Q: What does ML-r2SCAN+rVV10 give for monoclinic K3InO3 [C2/m, #12]?
A: The estimated hydrostatic deformation potential of the lowest direct gap (dE/d ln V) is -2.00 eV.

Q: What does ML-r2SCAN+rVV10 give for MnAlCuAgBi4 [P21]?
A: The estimated hydrostatic deformation potential of the lowest direct gap (dE/d ln V) is 0.46 eV.

Q: What does ML-r2SCAN+U give for tetragonal Ga3O2F4 [P4_2/mnm, #136]?
A: The estimated hydrostatic deformation potential of the lowest direct gap (dE/d ln V) is -4.39 eV.

Q: What does ML-DFT (r2SCAN) give for trigonal ZnInON [P3m1, #156]?
A: The estimated hydrostatic deformation potential of the lowest direct gap (dE/d ln V) is -1.82 eV.

Q: What does ML-r2SCAN+U give for orthorhombic MnZrO3 [Pnma, #62]?
A: The estimated hydrostatic deformation potential of the lowest direct gap (dE/d ln V) is 3.42 eV.

Q: What does ML-DFT (r2SCAN) give for monoclinic Eu2GeS4 [P2_1/m, #11]?
A: The estimated hydrostatic deformation potential of the lowest direct gap (dE/d ln V) is 1.30 eV.

Q: What does ML-DFT (r2SCAN) give for monoclinic AgPdO2 [P2/m, #10]?
A: The estimated hydrostatic deformation potential of the lowest direct gap (dE/d ln V) is -0.47 eV.

Task: estimate the ML-DFT (r2SCAN) result for rhombohedral Sr2CdPdO5 [R3, #146].
Answer: estimated hydrostatic deformation potential of the lowest direct gap (dE/d ln V) -1.26 eV

Q: What does ML-DFT (r2SCAN) give for Ba8Ca4O17 [P1]?
A: The estimated hydrostatic deformation potential of the lowest direct gap (dE/d ln V) is -0.12 eV.

Q: What does ML-r2SCAN+rVV10 give for Ti2H7C6O6 [P4/nmm]?
A: The estimated hydrostatic deformation potential of the lowest direct gap (dE/d ln V) is 1.08 eV.

Q: What does ML-r2SCAN+U give for GeRuO4 [P21/c]?
A: The estimated hydrostatic deformation potential of the lowest direct gap (dE/d ln V) is 0.59 eV.

Q: What does ML-r2SCAN+U+rVV10 give for rhombohedral Al3FeO8 [R-3m, #166]?
A: The estimated hydrostatic deformation potential of the lowest direct gap (dE/d ln V) is -0.48 eV.

Q: What does ML-r2SCAN+U give for hexagonal Zn2Ga2O5 [P6_3mc, #186]?
A: The estimated hydrostatic deformation potential of the lowest direct gap (dE/d ln V) is -4.63 eV.

Q: What does ML-r2SCAN+rVV10 give for orthorhombic BaY2Te4 [Pnma, #62]?
A: The estimated hydrostatic deformation potential of the lowest direct gap (dE/d ln V) is 3.05 eV.

Task: estimate the ML-r2SCAN+rVV10 result for B9H12O5 [P-1].
Answer: estimated hydrostatic deformation potential of the lowest direct gap (dE/d ln V) 1.14 eV

Task: estimate the ML-r2SCAN+rVV10 result for triclinic C22H24CuP4O4 [P-1, #2].
Answer: estimated hydrostatic deformation potential of the lowest direct gap (dE/d ln V) 0.21 eV